A fitted model's guesses (not simulated directly)

With ML-r2SCAN, we obtain for monoclinic In₂N₇Ti₂ (space group C2/m) a m_h of 1.53 m₀.
Calculations on rhombohedral Ba₂FrIO₆ (space group R3) with ML-r2SCAN yield a m_h of 7.8 m₀.
With ML-r2SCAN, we obtain for hexagonal ordered Cs₀.₅Li₀.₅NH₂ (space group P6₂22) a m_h of 4.6 m₀.
With ML-r²SCAN+rVV10, we obtain for orthorhombic Br₁₈Cl₆K₆Mo₂Pu₃ (space group Pmmn) a m_h of 5.9 m₀.
Calculations on orthorhombic KO₆SbW (space group Ima2) with ML-r2SCAN yield a m_h of 3.19 m₀.
Calculations on monoclinic Na₂Rh₂S₆U (space group C2/m) with ML-r²SCAN+rVV10 yield a m_h of 14.3 m₀.
Calculations on rhombohedral ordered Li₀.₅Na₀.₅FeCr₄S₈ (space group R3m) with ML-r2SCAN yield a m_h of 4.8 m₀.
Calculations on Sr8Ge7PbO24 (space group C2221) with ML-r2SCAN yield a m_h of 5.5 m₀.
Calculations on orthorhombic C₂GeO₆Rb₂ (space group Pca2₁) with ML-r2SCAN yield a m_h of 8.8 m₀.
With ML-r²SCAN+rVV10, we obtain for B8H12N2O6 (space group P21) a m_h of 8.9 m₀.
With ML-r²SCAN+rVV10, we obtain for triclinic ZnInF₅·7H₂O (space group P-1) a m_h of 12.6 m₀.
With ML-r2SCAN, we obtain for triclinic CuF₁₅Mg₂Pb₃ (space group P-1) a m_h of 9.3 m₀.
Calculations on CaYb4Sn5O17 (space group P21/m) with ML-r2SCAN yield a m_h of 9.1 m₀.
With ML-r2SCAN, we obtain for triclinic Cl₂Cs₂F₄Ru (space group P-1) a m_h of 19.8 m₀.
Calculations on monoclinic Cl₆FrTa (space group C2/c) with ML-r²SCAN+rVV10 yield a m_h of 6.7 m₀.
With ML-HSE06 with spin-orbit coupling where it matters, averaged at 300 K, over all directions, we obtain for BSiS (space group R-3m) an average hole effective mass (HSE06) of 0.41 m₀.
Calculations on monoclinic I₂Se₂Te₃ (space group C2/m) with ML-r²SCAN+rVV10 yield a m_h of 0.45 m₀.
Calculations on CdMoCl6 (space group P-31c) with ML-r²SCAN+U yield a m_h of 6.1 m₀.
With ML-r2SCAN, we obtain for tetragonal FeLi₆N₄ (space group P4₂/nmc) a m_h of 1.75 m₀.
Calculations on monoclinic O₈Ta₂Zn₃ (space group C2/c) with ML-r2SCAN yield a m_h of 4.3 m₀.
Calculations on trigonal Ba₅Co₅O₁₄ (space group P-3m1) with ML-r2SCAN yield a m_h of 8.9 m₀.
Calculations on orthorhombic CaF₉Hg₂Rb₃ (space group Pccm) with ML-r2SCAN yield a m_h of 1.95 m₀.
With ML-r²SCAN+U, we obtain for tetragonal Cr₂O₆Sr₃ (space group I4/mmm) a m_h of 2.93 m₀.
With ML-r2SCAN, we obtain for tetragonal ordered CuIn₀.₅Al₀.₅Se₂ (space group I-42m) a m_h of 0.80 m₀.
Calculations on HfCd2GeTeS8 (space group Fdd2) with ML-r2SCAN yield a m_h of 2.50 m₀.
With ML-r2SCAN, we obtain for monoclinic BeGa₂N₄Si (space group C2) a m_h of 1.09 m₀.
With ML-r²SCAN+rVV10, we obtain for orthorhombic LaNTe₄ (space group P2₁2₁2₁) a m_h of 0.53 m₀.
Calculations on monoclinic F₅LuZn (space group C2/c) with ML-r2SCAN yield a m_h of 2.98 m₀.
With ML-r²SCAN+rVV10, we obtain for rhombohedral BiTe₃Tm (space group R3m) a m_h of 0.53 m₀.
Calculations on trigonal CuSSi (space group P-3) with ML-r2SCAN yield a m_h of 0.66 m₀.
Calculations on monoclinic Al₂Br₈Ti (space group C2/c) with ML-r²SCAN+U+rVV10 yield a m_h of 23.9 m₀.
With ML-r²SCAN+rVV10, we obtain for triclinic AgLaSe₃Sr (space group P-1) a m_h of 1.05 m₀.